Actually the ML-estimated photoelectric threshold of GeH₆CCl₃N is 7.54 eV.